## rhombohedral Y2AgZn16 [R3m]
ML-r2SCAN results
shear modulus μ: 56 GPa

## Si5TaC6 [Pmma]
ML-r2SCAN results
shear modulus μ: 190 GPa